Predictions of a model fitted to DFT.

Within ML-DFT (r2SCAN), La8In2Ge8Au in C2/m, no. 12 is found to have a plasma frequency of 1.84 eV.
ThTiS4 in Pmmn, no. 59 was studied in ML-DFT (r2SCAN), where its shear modulus equals 32.8 GPa.
Within ML-DFT (r2SCAN), a PdTi2(110) slab in I4/mmm, no. 139 is found to have a work function of 4.05 eV.
Within ML-DFT (r2SCAN), Zn5AuCa6 in Cmmm, no. 65 is found to have a plasma frequency of 5.20 eV.
The dilute limit of Co doping in platinum was studied in ML-DFT (r2SCAN), where its heat of solution from its element equals -0.65 eV.
Within ML-r2SCAN+rVV10, Mg2Sr5Ra5Te12 in Pc, no. 7 (evaluated at temperature T = 300 K) is found to have an isotopically pure lattice thermal conductivity of 0.89 W/(m K).
a Ga4ZnCuCaCr(111) slab in P4/mmm, no. 123 was studied in ML-DFT (r2SCAN), where its surface energy equals 1.04 J/m².
The (010) surface of TeO3 in Pnma was studied in ML-DFT (r2SCAN), where its ionization potential equals 8.72 eV.